Surrogate-model predictions

baddeleyite-type HfO2, Zr-Hf pair (Zr_{Hf}–Hf_{i})
functional: estimated DFT-HSE06
remark: shallow levels aren't counted
trap level Et − Ev (2+/+): 4.43 eV

sapphire (Al2O3), B-Cu pair (B_{Al}–Cu_{i})
functional: ML-DFT-HSE06
pairing energy for Fermi level in the middle of the gap (positive = bound): 0.94 eV

ZrO2 (P4_2/nmc), Ti_{i} migration, tetragonal, 2+ charge state
functional: ML-predicted DFT-r2SCAN
migration barrier: 1.91 eV

SiC (F-43m), vacancy-mediated Bi diffusion on the Si sublattice, 3C, 2+ charge state
functional: ML-predicted DFT-r2SCAN
migration barrier: 7.01 eV

GaN, Nb-vacancy pair (Nb_{Ga}–Va_{N})
functional: surrogate DFT-HSE06
remark: shallow levels aren't counted
trap level Et − Ev (3+/2+): 1.21 eV

ZrHfO4 (Pc), C-Na pair (C_{O}–Na_{Zr}), an ordered alloy
functional: ML-DFT-HSE06
pairing energy for Fermi level in the middle of the gap (positive = bound): 3.33 eV

fluorite CaF2, H at an interstitial site next to vanadium at an interstitial site
functional: ML-DFT-HSE06
remark: shallow levels aren't counted
trap depth Ec − Et (3+/2+): 4.95 eV

Si3N4 (P6_3/m), Zn_{i} migration, β-phase, neutral charge state
functional: surrogate DFT-r2SCAN
migration barrier: 0.1 eV

diamond cubic Si (Fd-3m), Sc on Si's site next to interstitial O
functional: surrogate DFT-HSE06
pairing energy for (Sc_{Si}-O_{i})× from Sc_{Si}× + O_{i}× (positive = bound): 0.7 eV

cubic Sc2O3 (Ia-3), Fe-Be pair (Fe_{Sc}–Be_{i})
functional: surrogate DFT-HSE06
pairing energy for neutral defects (positive = bound): 2.77 eV

InP, I_{i} migration, 3+ charge state
functional: estimated DFT-HSE06
migration barrier: 1.58 eV

zinc-blende GaAs (F-43m), B on Ga's site next to Nb on Ga's site
functional: ML-DFT-HSE06
remark: shallow levels aren't counted
trap depth Ec − Et (2+/+): 0.99 eV

beta-Ga2O3 (C2/m), C on Ga's site next to interstitial F
functional: estimated DFT-HSE06
pairing energy for (C_{Ga}-F_{i})• from C_{Ga}• + F_{i}× (positive = bound): 1.12 eV

C-type Y2O3, F-Ti pair (F_{O}–Ti_{Y})
functional: ML-estimated DFT-HSE06
remark: shallow levels aren't counted
trap level Et − Ev (+/0): 4.61 eV

AlN, I-Mn pair (I_{N}–Mn_{Al})
functional: ML-estimated DFT-HSE06
remark: shallow levels aren't counted
trap level Et − Ev (+/0): 4.71 eV

ZnO, Cu_{i} migration, 2+ charge state
functional: ML-estimated DFT-HSE06
migration barrier: 0.55 eV

MgO, La-Sr pair (La_{Mg}–Sr_{Mg})
functional: ML-estimated DFT-HSE06
pairing energy for (La_{Mg}-Sr_{Mg})′ from La_{Mg}• + Sr_{Mg}× + 2 e⁻ (positive = bound): 0.14 eV

cubic BAs (F-43m), Al-H pair (Al_{B}–H_{i})
functional: ML-DFT-HSE06
remark: shallow levels aren't counted
trap level Et − Ev (0/-): 0.88 eV

cubic diamond (C), Ge-N pair (Ge_{C}–N_{i})
functional: ML-DFT-HSE06
pairing energy for (Ge_{C}-N_{i})′ from Ge_{C}× + N_{i}′ (positive = bound): 0.27 eV

h-BN (P6_3/mmc), C-Na pair (C_{N}–Na_{B})
functional: ML-DFT-HSE06
pairing energy for (C_{N}-Na_{B})′′ from C_{N}′ + Na_{B}′ (positive = bound): 0.1 eV

AlAs, P_{i} migration, 1+ charge state
functional: ML-estimated DFT-r2SCAN
migration barrier: 0.96 eV